crystal & space group & method & ρλ [×10⁻¹⁶ Ω m²] \\
\hline
tetragonal Ga4Pt3NiY2 & P-4m2 & ML-DFT (r2SCAN) & 13 \\